* CrMn3Co4 [No. 69]: ML-DFT-r2SCAN interband ε2 (0.75 eV) 41.9
* Na2TcPb [No. 123]: ML-DFT-r2SCAN interband ε2 (0.75 eV) 17.0
* La2Ir4CuSb3 [No. 115]: ML-DFT-r2SCAN interband ε2 (0.75 eV) 28.6
* Hf6PdC4 [Cmcm]: ML-DFT-r2SCAN interband ε2 (0.75 eV) 41.7
* CaOsSi2 [P21/m]: ML-DFT-r2SCAN interband ε2 (0.75 eV) 26.2
* OsIr3Si2 [No. 26]: ML-DFT-r2SCAN interband ε2 (0.75 eV) 39.3
* Sc2FeCoRu2Sb2 [No. 8]: ML-DFT-r2SCAN interband ε2 (0.75 eV) 23.2
* InLaAg4 [No. 12]: ML-DFT-r2SCAN interband ε2 (0.75 eV) 52